Estimates, from a fitted model

For each compound: ML-estimated atomic volume Ω [Å³]; ML-estimated formation enthalpy [eV per atom]; ML-estimated incompressibility [GPa]; ML-estimated Debye temperature [K]; ML-estimated room-temperature thermal conductivity [W/(m K)]
In$_{6}$Sr$_{3}$Te$_{4}$Br$_{20}$ | 34.3 -1.26 16.6 136 0.424
SO2(NO3)2 | 13.15 -0.42 11.8 241 2.44
GaSm | 25.2 -0.70 63 275 9.3
InCrBa$_{2}$S$_{6}$ | 23.9 -1.48 53 261 0.93
Rb4Ti3Se14 | 29.4 -1.00 18.6 163 0.75
CuC$_{5}$BrO$_{5}$ | 15.41 -0.55 15.4 235 2.43
SnAg$_{3}$AlSe$_{5}$ | 25.5 -0.46 44.9 176 0.387
PdNa$_{4}$P$_{2}$S$_{8}$ | 22.7 -0.89 23.8 247 1.23
Zr$_{2}$CsAs$_{3}$O$_{12}$ | 16.12 -2.38 55 375 3.28
TlCrTe$_{2}$ | 27.6 -0.38 36.9 160 1.07
AlFeB$_{2}$O$_{6}$ | 8.55 -2.63 196 807 13.7
PrBi2ClO3.6S0.4 | 17.86 -2.08 68 267 1.20
Ag$_{3}$Tl$_{2}$As$_{3}$O$_{12}$ | 13.98 -1.05 79 243 1.70
H$_{5}$S$_{2}$NCl$_{4}$O$_{10}$ | 14.04 -0.69 12.4 219 1.20
LiH$_{3}$S$_{2}$ | 15.63 -0.54 10.8 279 3.30
CdAg2I4 | 36.6 -0.52 12.9 91.0 0.328
InFeCa$_{3}$O$_{6}$ | 12.61 -2.64 141 489 3.30
Mo$_{8}$K$_{5}$PH$_{6}$O$_{32}$ | 14.12 -1.95 30.8 290 1.40
O$_{6}$H$_{4}$Cl$_{5}$NSSe$_{2}$ | 16.31 -0.70 12.7 198 0.90
PdZrSi | 16.25 -1.04 171 440 8.1
GaNaSe$_{2}$ | 24.2 -1.02 30.9 207 1.62
Na8Cu3Ge3MoO16 | 13.31 -1.82 63 387 2.26
CsC$_{8}$I$_{3}$N$_{6}$ | 23.2 0.40 9.6 146 2.26
H$_{3}$SbO$_{3}$ | 11.19 -1.12 20.5 274 1.40